Q: What does ML-r²SCAN give for HfMg2Sc4PoSe12 (R3m) (at 300 K)?
A: The isotopically pure lattice thermal conductivity is 3.0 W/(m K).

Q: What does ML-r²SCAN give for Hf2Ga6As3Ir13 (Pbam)?
A: The bulk modulus is 231 GPa.

Q: What does an ML model of a learned potential give for melt-quenched amorphous Si0.48Al0.32Y0.2OxNy (N/(N+O) = 0.21)?
A: The density is 3.3 g/cm³.

Q: What does ML-r²SCAN give for the (0 0 1) surface of Ta-Fe-Rh compound TaFe2Rh (P4/mmm)?
A: The work function is 4.2 eV.

Q: What does ML-HSE give for the (001) surface of ZrMnS3 (Pnma) (from the bulk band edges)?
A: The ionization energy is 6.3 eV.

Task: estimate the ML-r2SCAN+rVV10 with HSE06 band edges result for orthorhombic AlGaN2(010) [wurtzite (10-10)] grown on TeSe3(01-12) [R-3c], coincidence cell 2.
Answer: valence offset (film less substrate) -1.5 eV

Q: What does ML-HSE give for the In vacancy in Ag2InGaTe4 (silver indium gallium telluride) (I-4) (remark: further charges may be stable)?
A: The transition level above valence band (0/-1) is 0.2 eV.

Task: estimate the ML-r2SCAN+rVV10 result for Sr3AsBO3 (P63/mmc).
Answer: mean lattice thermal conductivity with one isotope of each element at 300 K by the Boltzmann equation in r2SCAN 3 W/(m K)

Task: estimate the ML-HSE result for Li5Zn2N3 (lithium zinc nitride) (R-3m).
Answer: electronic permittivity 5.0

Q: What does ML-r2SCAN+rVV10 give for Ca2In3GaTe8 (calcium indium gallium telluride) (Cmc21)?
A: The formation energy is -0.8 eV per atom.

Q: What does ML-r2SCAN with HSE06 band edges give for interstitial O in PtAlNbO6 (platinum aluminum niobium oxide) (P2/m) (Δμ at the growth limit of lowest defect ΔHf) (remark: further charges may be stable)?
A: The formation energy with Fermi level in mid gap is 3.7 eV.

Task: estimate the ML-r2SCAN+rVV10 with HSE06 band edges result for Nd at the Zn position in Cs2ZnHfS4 (cesium zinc hafnium sulfide) (C2/c) (remark: further charges may be stable; 4f levels left out).
Answer: transition level above valence band (+1/0) 2.9 eV

Task: estimate the ML-r²SCAN result for the (1 1 0) surface of Co-Ni compound Co2Ni (I4/mmm).
Answer: surface energy 2.5 J/m²

Q: What does ML-r2SCAN+rVV10 give for K4HgBr6 (potassium mercury bromide) (P4/mnc) (remark: without LO-TO splitting)?
A: The highest zone-center phonon is 178 cm⁻¹.

Q: What does ML-HSE give for the (100) surface of Ba2Ca2Bi2O (I4/mmm) (from the bulk band edges)?
A: The ionization energy is 3.4 eV.

Q: What does ML-r2SCAN+rVV10 give for melt-quenched amorphous Zr0.51Sr0.49OxNy (N/(N+O) = 0.47) (remark: a learned potential made the glass)?
A: The Young's modulus is 79 GPa.

Q: What does ML-HSE06 + SOC give for GaAs/In0.5Al0.5As on InP(001) (remark: this method failed a lab check)?
A: The electron barrier from the first layer into the second is 0.3 eV.

Task: estimate the ML-r2SCAN with HSE06 band edges result for PtGe2 on a Ga2AsP(110) substrate (remark: this method failed a lab check).
Answer: electron barrier 1.3 eV

Q: What does ML-r²SCAN give for the Cr-Ni-Ir compound CrNi8Ir2 (C2/m)?
A: The shear modulus is 110 GPa.

Task: estimate the ML-r²SCAN result for the (1 1 0) surface of Zr-Ir-Zn compound ZrIr2Zn (P4/mmm).
Answer: surface energy 2.1 J/m²

Q: What does ML-DD-r2SCANH with spin-orbit coupling give for LaSiHBrF3 (Cc)?
A: The predicted band gap is 5.3 eV.

Q: What does ML-r2SCAN and r2SCAN+rVV10 give for Ge7As7P24 (P-1)?
A: The static dielectric constant is 11.

Q: What does ML-r²SCAN give for Sr2Nb2Zn3RuO9 (Pbcm)?
A: The static dielectric constant is 18.

Task: estimate the ML-r²SCAN result for the (111) surface of Fe3Rh5 (Cmmm).
Answer: work function 4.5 eV

Q: What does ML-r²SCAN give for the (1 1 2) surface of Ba-In-Ga-Al compound Ba2InGa3Al4 (P-4m2)?
A: The work function is 3.6 eV.

Task: estimate the ML-r²SCAN result for Zn3Cr3Ni20GeB6 (Fm-3m).
Answer: predicted band gap 0.0 eV

Task: estimate the ML-r²SCAN result for Y4HfZnGa3Pt (R-3m).
Answer: formation energy -0.7 eV per atom

Q: What does ML-r2SCAN+U give for the CuB2SbO6 (1 -1 0) surface (P1)?
A: The ionization energy is 5.7 eV.

Task: estimate the ML-r2SCAN+rVV10 with HSE06 band edges result for Rh(001) on YTaO4(010) (M′-fergusonite structure).
Answer: electron barrier 1.6 eV

Q: What does ML-r²SCAN give for Fe3Bi in contact with a-HfO2 (remark: a learned potential made the glass)?
A: The unrelaxed work of separation is 0.2 J/m².

Task: estimate the ML-r²SCAN result for melt-quenched amorphous Nb0.57Ba0.43O1.855 (remark: a learned potential made the glass).
Answer: static dielectric constant 16

Q: What does an ML model of the study of a defect (r2SCAN, against HSE06's band edges) give for Ga at the Ge position in MgIn2GeN4 (I-42m) (remark: further charges may be stable)?
A: The defect's formation energy in mid-gap, under the growth that favours it is 1.4 eV.